# Learned estimates of DFT results

When the point defect V_Co[0] in Rb₄Ho₃CoTe₈ in R3̄m, no. 166 (Co-rich) is calculated with ML-r²SCAN+rVV10, the defect formation energy is 1.15 eV. We ran ML-r2SCAN meta-GGA on Y₂Mn₂O₃S₂ in I4̄m2, no. 119 and found that its hole mass is 3.00 mₑ. When melt-quenched amorphous Ga₀.₂₄Te₀.₆₇S₀.₀₉ is calculated with an ML model of a learned potential, the mass density ρm is 5.24 g/cm^3. When melt-quenched amorphous Zr₀.₆₉La₀.₂₄Y₀.₀₇O₁.₈₄₅ is calculated with ML-r²SCAN with HSE06's shift (remark: a learned potential made the glass; this method failed a lab check), the predicted E_Tauc is 5.20 eV. We ran ML-r2SCAN meta-GGA on La₂Ta₂C₃ in C2/m, no. 12 and found that its shear modulus μ is 81 GPa. We ran ML-HSE06 hybrid DFT on P on S's site in GaS in P63/mmc (remark: further charges may be stable) and found that its (0/-) CTL above the VBM is 0.51 eV. When the (310) surface plane of V₂CTe₂ in I4/m, no. 87 is calculated with ML-r²SCAN+rVV10, the vacuum work function is 4.79 eV. We ran ML-r²SCAN and HSE06 on Cs₆PtGa₄S₁₀ in P1̄, no. 2 and found that its ε∞ is 3.73. When FeCoPdPt₆ in Imm2, no. 44 is calculated with ML-r2SCAN meta-GGA, the plasma energy ħω_p is 4.86 eV. We ran ML-r²SCAN+rVV10 with HSE06 band edges on the point defect Fᵢ in K₂BiF in P2₁/c, no. 14 (in the growth limit that most favours this defect) (remark: further charges may be stable) and found that its formation energy for EF in the middle of the band gap is 0.37 eV. We ran ML-r2SCAN meta-GGA on the point defect V_Se[0] in LaB₃Se in I4/mmm, no. 139 (Se-rich) and found that its defect formation energy is 3.85 eV. When the (001) surface plane of Sn₂P₂O₇ (tin(II) diphosphate) in P2₁, no. 4 is calculated with ML-r²SCAN+rVV10, the IP is 6.20 eV. When KCl in F-43m is calculated with ML-r2SCAN meta-GGA, the formation energy is -2.12 eV per atom. We ran ML-HSE06 hybrid DFT on Sr₃Ga₂O₆ in C2/c, no. 15 and found that its ε∞ is 3.15. When TlZn2GaSe4 in I-4 is calculated with ML-r²SCAN+rVV10, the predicted bandgap energy is 1.44 eV. We ran ML-r²SCAN+rVV10 on the (001) surface plane of BSb₃O₆ in P2₁, no. 4 and found that its IP is 5.74 eV. When Mn₃Sb₅O₉I₃ in P1̄, no. 2 is calculated with ML-r2SCAN meta-GGA, the ε∞ is 4.74. We ran ML-r²SCAN with HSE06's shift on melt-quenched amorphous Al₀.₅₄Sc₀.₄₆O₁.₅ (remark: a learned potential made the glass; this method failed a lab check) and found that its predicted E_Tauc is 5.75 eV. We ran ML-r²SCAN on a learned potential's paths on V_O migration in Ni₂P₂O₇ (nickel diphosphate) in Fdd2, no. 43 (ion charge: -2, path: the easiest) and found that its Em is 0.77 eV. When the amorphous Al₂O₃/Mg₃Au interface, interfacial oxygen 7 nm⁻² is calculated with ML-r2SCAN meta-GGA (remark: a learned potential made the glass), the unrelaxed work of separation is 3.08 J m⁻². We ran ML-HSE06 hybrid DFT on melt-quenched amorphous Ge₀.₁₄Si₀.₀₈Se₀.₇₈ (remark: a learned potential made the glass) and found that its predicted band gap excluding tail states is 2.43 eV. When Cs₁₂Rb₄SrSe₃ in C2/m, no. 12 is calculated with ML-HSE06 hybrid DFT, the predicted bandgap energy is 0.00 eV. We ran ML-r2SCAN meta-GGA on the (010) surface of Rb3Au5Ga in Imma and found that its vacuum work function is 2.76 eV. We ran ML-r2SCAN meta-GGA on the (111) surface plane of Ti₇WCu₈P₁₂ in Pm, no. 6 and found that its surface formation energy is 1.13 J m⁻².